ML-r²SCAN gives rhombohedral NaPO3ClH3 (R3, rhombohedral) a shear modulus of elasticity of 8.5 GPa.